Machine-learning estimates, not calculations

fcc Co (100) on a NiAs (10-11) substrate | ML-predicted r²SCAN+rVV10 | work of separation: 3.4 J/m²
MgPd (111) on a RbHoS2 (0001) substrate | ML-predicted r²SCAN+rVV10 (remark: this method failed a lab check: work of separation) | work of separation: 0.4 J/m²
Ce (111) on TaN-terminated ε-Fe2N-structured Ta2N (−12−11) | ML-predicted r²SCAN+rVV10 (remark: this method has passed no lab check, and failed one on pairs that react) | work of separation: 3.1 J/m²
V2C (111) on a NbTe4 (100) substrate | ML-predicted r²SCAN+rVV10 | work of separation: 2.3 J/m²
PbSe (110) on a PbS (100) substrate | ML-predicted r²SCAN+rVV10 | work of separation: 0.5 J/m²
Mg (0001) on a V2MoO8 (010) substrate | ML-predicted r²SCAN+rVV10 (remark: this method failed a lab check: work of separation) | work of separation: 3 J/m²
LaRh2 (111) on a Li (110) substrate | ML-predicted r²SCAN+rVV10 | work of separation: 1.8 J/m²
ZnF2 (110) on a Na3OCl (110) substrate | ML-predicted r²SCAN+rVV10 | work of separation: 0.7 J/m²
CuAu (101) on sinoite-structured Si2N2O (010) | ML-predicted r²SCAN+rVV10 (remark: this method failed its lab check) | work of separation: 1.4 J/m²
Nb (110) on a TiSe2 (0001) substrate | ML-predicted r²SCAN+rVV10 | work of separation: 2.3 J/m²
Na2S (111) on a BaSnO3 (110) substrate | ML-predicted r²SCAN+rVV10 | work of separation: 0.6 J/m²
rhombohedral Ga2O3 (01-12) on a CaMoO4 (001) substrate | ML-predicted r²SCAN+rVV10 | work of separation: 1.6 J/m²
Pnma SrNbO3(101) on P-421m BaTe3(001) | ML-predicted r²SCAN+rVV10 (remark: this method failed a lab check: work of separation) | work of separation: 1.4 J/m²
Pm-3m TiRe(110) on Fm-3m TiC(100) | ML-predicted r²SCAN+rVV10 | work of separation: 4.7 J/m²
Ti (10-10) on an Al (100) substrate | ML-predicted r²SCAN+rVV10 | work of separation: 3.7 J/m²
Ni3Si (100) on a La2O2S (0001) substrate | ML-predicted r²SCAN+rVV10 (remark: this method failed a lab check: work of separation) | work of separation: 1.6 J/m²